Within ML-r²SCAN, the Ca4O4PtSe2SnTe2(001) surface in P-1, #2 (from the bulk band edges) is found to have an ionization potential of 5.17 eV.

Within ML-HSE06 + spin-orbit coupling, the Mg0.6875Hg0.3125S/Ga0.3125Al0.6875As heterojunction, (001) orientation, at the in-plane lattice constant of AlAs0.25P0.75 (remark: this method failed a lab check) is found to have a valence band offset E_v(Hg0.3125Mg0.6875S) − E_v(Al0.6875Ga0.3125As) of -1.39 eV.